# Approximate values from a learned model (not first-principles results)

ML-r2SCAN+rVV10 gives amorphous Cu0.83Sb0.17 (remark: a learned potential made the glass) a ΔE_form of 0.1 eV per atom.